Machine-learning estimates, not calculations

formula & functional & remark & result \\
\hline
Mo (100)/RuO$_{2}$ (101) stack & ML-predicted r2SCAN+rVV10 & - & work per unit area to separate the interface into two free surfaces 4.2 J m⁻² \\
Pm-3m RuAl(100) on Fm-3m K2Se(111) & ML-predicted r2SCAN+rVV10 & this method failed a lab check: work of separation & work per unit area to separate the interface into two free surfaces 1.1 J m⁻² \\
Ni$_{3}$P (100)/VTc (100) stack & ML-predicted r2SCAN+rVV10 & - & work per unit area to separate the interface into two free surfaces 5.3 J m⁻² \\
Sc (0001)–WO$_{2}$ (111) (tugarinovite structure) interface & ML-predicted r2SCAN+rVV10 & this method has passed no lab check, and failed one on pairs that react & reversible work per unit area to separate the interface into two free surfaces 3.3 J m⁻² \\
CuMnAs (100)/Sb (01$\bar{1}$5) stack & ML-predicted r2SCAN+rVV10 & - & work per unit area to separate the interface into two free surfaces 1.2 J m⁻² \\
P41212 SiO2(100) on F-43m InAs(110) & ML-predicted r2SCAN+rVV10 & - & work per unit area to separate the interface into two free surfaces 1.4 J m⁻² \\
In (101)/K$_{2}$PdCl$_{6}$ (111) stack & ML-predicted r2SCAN+rVV10 & this method failed a lab check: work of separation & work per unit area to separate the interface into two free surfaces 0.7 J m⁻² \\
Tm (0001)/NdPt$_{2}$ (111) stack & ML-predicted r2SCAN+rVV10 & - & work per unit area to separate the interface into two free surfaces 3.5 J m⁻² \\
NiTiO$_{3}$ (10$\bar{1}$1)/ferroelectric orthorhombic HfO$_{2}$ (100) stack & ML-predicted r2SCAN+rVV10 & - & work per unit area to separate the interface into two free surfaces 1.7 J m⁻² \\
I41/amd Sn(110) on Fm-3m HoTe(100) & ML-predicted r2SCAN+rVV10 & - & work per unit area to separate the interface into two free surfaces 1.2 J m⁻² \\
P-62m Pt2Ge(11-21) on Pmc21 ScAlN2(100) [wurtzite (11-20)] & ML-predicted r2SCAN+rVV10 & this method failed a lab check: work of separation & work per unit area to separate the interface into two free surfaces 2.1 J m⁻² \\
ZrTe$_{2}$ (0001)/Bi (0001) stack & ML-predicted r2SCAN+rVV10 & - & work per unit area to separate the interface into two free surfaces 0.4 J m⁻² \\